However they are worded, all statements below give machine-learned estimates of the named method's results, not calculations or measurements. Some random noise has been added.

When Re(0001) bonded to tetragonal zirconia-structured HfO₂(101) with O at a dose of 1.1e15 cm^-2 in between (remark: not checked against measurements) is treated with estimated r²SCAN, the separation energy per unit area (after relaxation, impurity kept on the side that minimizes the energy) is 0.6 J m⁻².
If you need the relaxed separation energy per unit area for the Ag(111)-on-Ti₅Si₃(101̄0) interface carrying S at 7.3 atoms per nm² (remark: not checked against measurements), estimated r²SCAN gives about 0.5 J m⁻².
According to estimated r²SCAN+rVV10, the relaxed work of separation for Al₃Sc(111) on Ti-terminated TiB₂(0001) with 1.2e15 B atoms per square centimetre where the two meet (remark: this method has passed no lab check, and failed one on pairs that react) equals 3.5 J m⁻².
Applied to a layer of Ni(111) on a substrate of Bi₂O₃(1̄01) with 9.9e14 O atoms per square centimetre sandwiched between them (remark: this method failed a lab check: a work of adhesion's change between two substrates), estimated r²SCAN+rVV10 gives the work of separation (relaxed, with the impurity staying on whichever surface gives the lower energy) as 0.6 J m⁻².
The estimated r²SCAN data give the interfacial work of separation (both surfaces relaxed, impurity retained by the one that binds it more strongly) for the W(110)/La₂SiO₅(1̄01) interface after the addition of 6.9e14 Cl atoms per square centimetre (remark: not checked against measurements) as 0.18 J m⁻².
What does estimated r²SCAN+rVV10 give for the relaxed work of separation (impurity left on the energetically preferred surface) of RuAl(110) on baddeleyite-structured ZrO₂(111) with a sheet density of 1.0e15 Mg atoms per cm² between them (remark: this method failed a lab check: a work of adhesion's change between two substrates)? about 1.67 J m⁻².
